# Surrogate-model predictions for materials that may not exist

Within ML-HSE06 + SOC, MgS/Ge0.625Si0.375, pseudomorphic on Ge(001) (remark: this method failed a lab check) is found to have a valence band lineup (MgS measured from Si0.375Ge0.625) of -2.35 eV.
Within ML-HSE06 + SOC, Ga0.4375In0.5625As/Ga0.8125In0.1875Sb, pseudomorphic on GaAs(001) (remark: this method failed a lab check) is found to have a valence band lineup (In0.5625Ga0.4375As measured from In0.1875Ga0.8125Sb) of -1.01 eV.
Within ML-HSE06 + SOC, In0.125Ga0.875N/Al0.625Ga0.375N on GaN(0001) (remark: this method failed a lab check) is found to have a valence band lineup (In0.125Ga0.875N measured from Al0.625Ga0.375N) of 0.54 eV.
Al0.125Ga0.875P0.625Sb0.375/Al0.1875Ga0.8125Sb on InP(001) was studied in ML-HSE06 + SOC (remark: this method failed a lab check), where its valence band lineup (Al0.125Ga0.875P0.625Sb0.375 measured from Al0.1875Ga0.8125Sb) equals -0.49 eV.
Within ML-HSE06 + SOC, AlP/In0.5625Al0.0625Ga0.375As0.625P0.375, pseudomorphic on GaAs(001) (remark: this method failed a lab check) is found to have a valence band lineup (AlP measured from In0.5625Al0.0625Ga0.375As0.625P0.375) of -0.85 eV.
MgS0.8125Se0.1875/Si0.75Ge0.25 on Si0.25Ge0.75(001) was studied in ML-HSE06 + SOC (remark: this method failed a lab check), where its valence band lineup (MgS0.8125Se0.1875 measured from Si0.75Ge0.25) equals -2.10 eV.
Within ML-HSE06 + SOC, GaSb0.8125As0.1875/Al0.25In0.75Sb, pseudomorphic on InAs(001) (remark: this method failed a lab check) is found to have a valence band lineup (GaAs0.1875Sb0.8125 measured from In0.75Al0.25Sb) of -0.17 eV.
Within ML-HSE06 + SOC, In0.4375Al0.0625Ga0.5As/Ge, pseudomorphic on In0.375Al0.625As(001) (remark: this method failed a lab check) is found to have a valence band lineup (In0.4375Al0.0625Ga0.5As measured from Ge) of -0.63 eV.
Within ML-HSE06 + SOC, AlAs0.625Sb0.375/GaAs0.9375P0.0625 on InP(110) (remark: this method failed a lab check) is found to have a valence band lineup (AlAs0.625Sb0.375 measured from GaAs0.9375P0.0625) of -0.22 eV.
Within ML-HSE06 + SOC, Zn0.375Hg0.625S/Sn0.0625Ge0.9375, pseudomorphic on GaAs(001) (remark: this method failed a lab check) is found to have a valence band lineup (Hg0.625Zn0.375S measured from Ge0.9375Sn0.0625) of -1.40 eV.
In0.1875Ga0.8125As0.3125Sb0.6875/Al0.625Ga0.375As0.375Sb0.625, pseudomorphic on In0.25Al0.75Sb(001) was studied in ML-HSE06 + SOC (remark: this method failed a lab check), where its valence band lineup (In0.1875Ga0.8125As0.3125Sb0.6875 measured from Al0.625Ga0.375As0.375Sb0.625) equals 0.25 eV.
InP/GaSb0.375As0.625, pseudomorphic on InP(110) was studied in ML-HSE06 + SOC (remark: this method failed a lab check), where its valence band lineup (InP measured from GaAs0.625Sb0.375) equals -0.80 eV.
GaSb0.625P0.375/GaAs, pseudomorphic on GaP(001) was studied in ML-HSE06 + SOC (remark: this method failed a lab check), where its valence band lineup (GaP0.375Sb0.625 measured from GaAs) equals 0.75 eV.
Within ML-HSE06 + SOC, Al0.5In0.5P/Ga0.875Al0.125As, pseudomorphic on GaAs0.6875P0.3125(110) (remark: this method failed a lab check) is found to have a valence band lineup (In0.5Al0.5P measured from Al0.125Ga0.875As) of -0.70 eV.
Al0.6875In0.3125Sb/Al0.4375In0.5625As, pseudomorphic on GaSb(001) was studied in ML-HSE06 + SOC (remark: this method failed a lab check), where its valence band lineup (In0.3125Al0.6875Sb measured from In0.5625Al0.4375As) equals 0.53 eV.
Within ML-HSE06 + SOC, GaAs0.875Sb0.125/In0.125Al0.1875Ga0.6875As on Ge(110) (remark: this method failed a lab check) is found to have a valence band lineup (GaAs0.875Sb0.125 measured from In0.125Al0.1875Ga0.6875As) of 0.27 eV.
Within ML-HSE06 + SOC, Ga0.5In0.5Sb/In0.4375Al0.4375Ga0.125Sb, pseudomorphic on GaSb(110) (remark: this method failed a lab check) is found to have a valence band lineup (In0.5Ga0.5Sb measured from In0.4375Al0.4375Ga0.125Sb) of 0.21 eV.
ZnS0.4375Te0.5625/Al0.375Ga0.625As0.9375Sb0.0625 on GaAs(001) was studied in ML-HSE06 + SOC (remark: this method failed a lab check), where its valence band lineup (ZnS0.4375Te0.5625 measured from Al0.375Ga0.625As0.9375Sb0.0625) equals -0.21 eV.
Al0.1875Ga0.8125As0.0625P0.9375/In0.375Al0.4375Ga0.1875P on GaAs(001) was studied in ML-HSE06 + SOC (remark: this method failed a lab check), where its valence band lineup (Al0.1875Ga0.8125As0.0625P0.9375 measured from In0.375Al0.4375Ga0.1875P) equals 0.33 eV.
In0.5625Al0.4375As/In0.625Ga0.375P on InP(110) was studied in ML-HSE06 + SOC (remark: this method failed a lab check), where its valence band lineup (In0.5625Al0.4375As measured from In0.625Ga0.375P) equals 0.12 eV.
Within ML-HSE06 + SOC, Ga0.9375Al0.0625Sb/In0.25Al0.625Ga0.125As, pseudomorphic on GaAs0.875P0.125(001) (remark: this method failed a lab check) is found to have a valence band lineup (Al0.0625Ga0.9375Sb measured from In0.25Al0.625Ga0.125As) of 1.40 eV.
Within ML-HSE06 + SOC, CdTe/Hg0.375Cd0.625S0.3125Te0.6875, pseudomorphic on CdTe(001) (remark: this method failed a lab check) is found to have a valence band lineup (CdTe measured from Hg0.375Cd0.625S0.3125Te0.6875) of -0.10 eV.
Hg0.6875Mg0.3125Te/Zn0.1875Mg0.8125Te on CdTe(001) was studied in ML-HSE06 + SOC (remark: this method failed a lab check), where its valence band lineup (Hg0.6875Mg0.3125Te measured from Zn0.1875Mg0.8125Te) equals 0.65 eV.
Within ML-HSE06 + SOC, AlSb0.1875As0.8125/Ga0.1875In0.8125P, pseudomorphic on InP(001) (remark: this method failed a lab check) is found to have a valence band lineup (AlAs0.8125Sb0.1875 measured from In0.8125Ga0.1875P) of 0.19 eV.
Within ML-HSE06 + SOC, AlSb0.1875As0.8125/Al0.5625Ga0.4375As0.375Sb0.625, pseudomorphic on InP(001) (remark: this method failed a lab check) is found to have a valence band lineup (AlAs0.8125Sb0.1875 measured from Al0.5625Ga0.4375As0.375Sb0.625) of -0.54 eV.
Within ML-HSE06 + SOC, Sn0.0625Ge0.9375/Ge0.8125Si0.1875, pseudomorphic on GaAs(110) (remark: this method failed a lab check) is found to have a valence band lineup (Ge0.9375Sn0.0625 measured from Si0.1875Ge0.8125) of 0.26 eV.
In0.4375Al0.5625P0.625Sb0.375/In0.25Al0.125Ga0.625As, pseudomorphic on InP(001) was studied in ML-HSE06 + SOC (remark: this method failed a lab check), where its valence band lineup (In0.4375Al0.5625P0.625Sb0.375 measured from In0.25Al0.125Ga0.625As) equals -0.03 eV.
Within ML-HSE06 + SOC, In0.75Ga0.25As0.1875P0.8125/Al0.9375Ga0.0625As0.3125Sb0.6875 on InP(001) (remark: this method failed a lab check) is found to have a valence band lineup (In0.75Ga0.25As0.1875P0.8125 measured from Al0.9375Ga0.0625As0.3125Sb0.6875) of -0.52 eV.
Within ML-HSE06 + SOC, In0.25Ga0.75As0.625P0.375/GaP, pseudomorphic on GaP(110) (remark: this method failed a lab check) is found to have a valence band lineup (In0.25Ga0.75As0.625P0.375 measured from GaP) of 0.69 eV.
Al0.125Ga0.875As0.375Sb0.625/Si0.28125Ge0.59375Sn0.125, pseudomorphic on Sn(110) was studied in ML-HSE06 + SOC (remark: this method failed a lab check), where its valence band lineup (Al0.125Ga0.875As0.375Sb0.625 measured from Si0.28125Ge0.59375Sn0.125) equals -0.18 eV.
Within ML-HSE06 + SOC, GaSb0.125As0.875/In0.6875Ga0.3125As0.5P0.5, pseudomorphic on GaAs(001) (remark: this method failed a lab check) is found to have a valence band lineup (GaAs0.875Sb0.125 measured from In0.6875Ga0.3125As0.5P0.5) of 0.25 eV.
Hg0.125Zn0.875S0.5625Te0.4375/Ga0.3125In0.6875As, pseudomorphic on InP(001) was studied in ML-HSE06 + SOC (remark: this method failed a lab check), where its valence band lineup (Hg0.125Zn0.875S0.5625Te0.4375 measured from In0.6875Ga0.3125As) equals -0.40 eV.